None of the values below was calculated or measured; each is a machine-learned estimate of what the named method would yield. Some random noise has been added.

What does ML-predicted DFT-HSE06 give for the pairing energy (neutral pair from neutral constituents, positive = bound) of a vacancy–strontium defect pair (VC–SrSi) in 4H-SiC (P6₃mc, #186)? 5.2 eV.
With ML-predicted DFT-HSE06, the pair binding energy (neutral pair from neutral constituents, positive means attraction) for a molybdenum–selenium defect pair (Moᵢ–Se_O) in rutile tin dioxide is 0.7 eV.
Checked the ML-predicted DFT-HSE06 neutral complex binding energy for the 1NN complex of the H_S substitutional defect with an added Ni atom on top of the layer in 1L-WS2 and got 1.7 eV.
For the pairing energy (neutral defects, positive means attraction) for Re on the B site complexed with a Zn interstitial (Re(B)–Zn(i)) in boron nitride (F-43m, no. 216), the ML-predicted DFT-HSE06 value is 0.4 eV.
For reference, the ML-predicted DFT-HSE06 binding energy (positive if they attract) (between neutral defects) for a platinum substitutional on tin neighboring a silver interstitial defect (Pt_Sn–Ag_i) in α-SnO is 1.3 eV.
For Mo in an interstitial position complexed with F in an interstitial position in zincblende aluminum arsenide, ML-predicted DFT-HSE06 gives the binding energy of the complex (> 0 is attractive) for neutral defects as about 1.71 eV.
What does ML-predicted DFT-HSE06 give for the binding energy of the complex (neutral defects, positive = bound) of In on Ga's site next to Y on Ga's site in wurtzite GaN (P63mc)? about 0.23 eV.
